At the ML model of the study of a defect (r2SCAN, against HSE06's band edges) level, an interstitial B atom in monoclinic ordered Mg0.125Zn0.875O (space group No. 8) (remark: further charges may be stable) shows a formation energy of the defect with the Fermi level at mid-gap, under growth conditions that favour it of 0.99 eV.

At the ML-r2SCAN with HSE06 band edges level, a C-on-P substitution in monoclinic Fr2Ge3P3 (space group No. 12) (defect formation energy minimized over growth conditions) (remark: further charges may be stable) shows a formation energy for EF in the middle of the band gap of 2.36 eV.

According to ML-r2SCAN+rVV10 with HSE06 band edges, S vacancy in SrCu2SiS4 (space group I222) (in the growth that favours it most) (remark: further charges may be stable) has a formation energy for EF in the middle of the band gap of 1.91 eV.

According to ML-r2SCAN with HSE06 band edges, an Y-on-Ga antisite in cubic gallium yttrium arsenide GaY3As4 (space group No. 215) (defect formation energy minimized over growth conditions) (remark: further charges may be stable) has a formation energy for EF in the middle of the band gap of 1.17 eV.

According to an ML model of the study of a defect (r2SCAN, against HSE06's band edges, with one trapped carrier's self-interaction removed), a Mg-on-Te substitution in zinc-blende beryllium telluride (remark: further charges may be stable) has a formation energy of the defect with the Fermi level at mid-gap, under growth conditions that favour it of 4.03 eV.

According to ML-r2SCAN+rVV10 with HSE06 band edges, a Sm-on-Sr substitution in tetragonal Sr4SbAsO (space group No. 107) (defect formation energy minimized over growth conditions) (remark: further charges may be stable) has a formation energy for EF in the middle of the band gap of -0.13 eV.

At the ML-r2SCAN with HSE06 band edges level, a Sn-on-Ga substitution in hexagonal gallium monophosphide (GaP) (space group No. 186) (defect formation energy minimized over growth conditions) (remark: further charges may be stable) shows a formation energy for EF in the middle of the band gap of 0.53 eV.

According to ML-r2SCAN with HSE06 band edges, an interstitial C atom in orthorhombic barium zinc fluoride (BaZnF4) (space group No. 36) (defect formation energy minimized over growth conditions) (remark: further charges may be stable) has a formation energy for EF in the middle of the band gap of 4.19 eV.

At the ML-r2SCAN with HSE06 band edges level, a F-on-Se substitution in orthorhombic thorium selenide Th2Se5 (space group No. 60) (defect formation energy minimized over growth conditions) (remark: further charges may be stable) shows a formation energy for EF in the middle of the band gap of 1.40 eV.

At the ML-r2SCAN with HSE06 band edges level, a P-on-Se antisite in rhombohedral HgIn4P4Se (space group No. 160) (defect formation energy minimized over growth conditions) (remark: further charges may be stable) shows a formation energy for EF in the middle of the band gap of 0.79 eV.

According to ML-r2SCAN+rVV10 with HSE06 band edges, Cl on S's site in CdAlSbS (space group R3m) (in the growth that favours it most) (remark: further charges may be stable) has a formation energy for EF in the middle of the band gap of 0.65 eV.

At the ML model of the study of a defect (r2SCAN, against HSE06's band edges) level, a Cu-on-Ni substitution in rhombohedral nickel silicide NiSi64 (space group No. 166) (remark: further charges may be stable) shows a formation energy of the defect with the Fermi level at mid-gap, under growth conditions that favour it of 0.28 eV.

At the ML model of the study of a defect (r2SCAN, against HSE06's band edges) level, an interstitial Cl atom in cubic Ga8SbN7 (space group No. 216) (remark: further charges may be stable) shows a formation energy of the defect with the Fermi level at mid-gap, under growth conditions that favour it of 5.10 eV.

According to ML-r2SCAN with HSE06 band edges, a Cl-on-O substitution in trigonal diyttrium dioxide sulfide (Y2O2S) (space group No. 164) (defect formation energy minimized over growth conditions) (remark: further charges may be stable) has a formation energy for EF in the middle of the band gap of 0.75 eV.

According to an ML model of the study of a defect (r2SCAN+rVV10, against HSE06's band edges), Zn on Al's site in InAl3Sb4 (space group P-43m) (remark: further charges may be stable) has a formation energy of the defect with the Fermi level at mid-gap, under growth conditions that favour it of -0.12 eV.

At the ML-r2SCAN with HSE06 band edges level, interstitial H in Pb5ZrTi4O15 (space group Cmm2) (in the growth that favours it most) (remark: further charges may be stable) shows a formation energy for EF in the middle of the band gap of 0.75 eV.

According to ML-r2SCAN with HSE06 band edges, a Ca self-interstitial in orthorhombic calcium beryllium oxide Ca2BeO3 (space group No. 44) (defect formation energy minimized over growth conditions) (remark: further charges may be stable) has a formation energy for EF in the middle of the band gap of 2.49 eV.

According to ML-r2SCAN+rVV10 with HSE06 band edges, interstitial H in CsErCdSe3 (space group Cmcm) (in the growth that favours it most) (remark: further charges may be stable) has a formation energy for EF in the middle of the band gap of 1.91 eV.

According to ML-r2SCAN with HSE06 band edges, a La-on-Ca substitution in baghdadite (Ca3ZrSi2O9) (defect formation energy minimized over growth conditions) (remark: further charges may be stable) has a formation energy for EF in the middle of the band gap of -0.95 eV.

At the ML-r2SCAN+rVV10 with HSE06 band edges level, a Rb-on-Ag substitution in monoclinic Ag2In2SeS3 (space group No. 5) (defect formation energy minimized over growth conditions) (remark: further charges may be stable) shows a formation energy for EF in the middle of the band gap of 1.33 eV.

According to ML-r2SCAN+rVV10 with HSE06 band edges, a F-on-Te substitution in orthorhombic potassium tantalum telluride K3TaTe4 (space group No. 31) (defect formation energy minimized over growth conditions) (remark: further charges may be stable) has a formation energy for EF in the middle of the band gap of 1.48 eV.

At the ML model of the study of a defect (r2SCAN+rVV10, against HSE06's band edges) level, Pd on Pt's site in PtO2 (space group P-3m1) (remark: further charges may be stable) shows a formation energy of the defect with the Fermi level at mid-gap, under growth conditions that favour it of 0.34 eV.

According to ML-r2SCAN with HSE06 band edges, a Cr-on-Ga substitution in tetragonal Ga2SiSe (space group No. 122) (defect formation energy minimized over growth conditions) (remark: further charges may be stable) has a formation energy for EF in the middle of the band gap of 1.92 eV.

According to ML-r2SCAN with HSE06 band edges, a Sr-on-Ag substitution in tetragonal silver magnesium tin sulfide Ag2MgSnS4 (space group No. 82) (defect formation energy minimized over growth conditions) (remark: further charges may be stable) has a formation energy for EF in the middle of the band gap of 0.94 eV.